Machine-learning estimates, not calculations

compound	method	remark	result
film of I4/mmm Pa (110) on Cmcm KCuO$_{2}$ (110)	estimated r2SCAN+rVV10	this method failed a lab check: work of separation	work per unit area to separate the interface into two free surfaces 7.29 J m⁻²
film of Pnma SrCaSi (100) on P$\bar{3}$m1 Sm$_{2}$O$_{2}$S (0001)	estimated r2SCAN+rVV10	-	work per unit area to separate the interface into two free surfaces 0.74 J m⁻²
P6/mmm LaCu2(10-11) on I4mm Pb2ZrTiO6(110) [perovskite (100)]	estimated r2SCAN+rVV10	this method failed a lab check: work of separation	work per unit area to separate the interface into two free surfaces 1.84 J m⁻²
film of Imm2 Cu$_{2}$SnTe$_{3}$ (101) on P4$_{2}$/mnm MoO$_{2}$ (100)	estimated r2SCAN+rVV10	-	work per unit area to separate the interface into two free surfaces 0.57 J m⁻²
Pnma Sb2S3(101) on P4/nmm BiOCl(001)	estimated r2SCAN+rVV10	-	work per unit area to separate the interface into two free surfaces 0.18 J m⁻²
Pd (111) coating on MgGa$_{2}$O$_{4}$ (001)	estimated r2SCAN+rVV10	this method failed a lab check: a work of adhesion's change between two substrates	reversible work per unit area to separate the interface into two free surfaces 1.15 J m⁻²
film of P4/mmm MnPt (110) on R$\bar{3}$m Sr$_{2}$NBr (10$\bar{1}$4)	estimated r2SCAN+rVV10	this method failed a lab check: work of separation	work per unit area to separate the interface into two free surfaces 1.52 J m⁻²
film of Imma BaAg$_{2}$ (011) on C2/m Y$_{2}$Si$_{2}$O$_{7}$ (110)	estimated r2SCAN+rVV10	this method failed a lab check: work of separation	work per unit area to separate the interface into two free surfaces 1.08 J m⁻²